Estimates, from a fitted model

# ML-estimated Debye temperature [K]; ML-estimated modulus of compression [gigapascals]
RbSc$_2$Se$_2$, 257 48.2
La$_4$Mg, 163 29.4
Hg$_9$InSi$_6$Te$_{19}$, 132 27.6
LaNi$_2$P$_{1.7}$Ge$_{0.3}$, 408 123
Tm$_2$Ni$_{1.7088}$Co$_{0.0712}$In, 252 88
NdPt2Pb, 190 110
FeNi5As3, 315 154
TiSb2Ru2Au, 273 150
V0.92P0.08, 440 179
GeNdRu, 273 84
Al$_3$Pd$_2$Sc, 412 132
GeIrO, 399 215
Nb2SB0.75Rh0.25, 405 202
CeN$_5$O$_{12}$Y, 291 35.4
Nb0.632Ta0.168CoSb, 354 146
Ca$_3$CuO$_9$Ru$_2$, 453 136
ORh$_2$V$_4$, 392 231
Fe$_3$Mo$_3$O$_2$, 403 216
MgNiSn, 328 86
Sr0.94Mn0.61Te1.39O6, 364 100
YCu2Er2Se2O4, 295 99
EuHgIn, 173 43.6
Na$_2$OP$_2$Ti$_2$, 341 63
cobalt thiogallate, 286 43.4